crystal, symmetry, method, estimated band gap [eV]
Cu3AuS2, R-3m, ML-evGW0, 2.5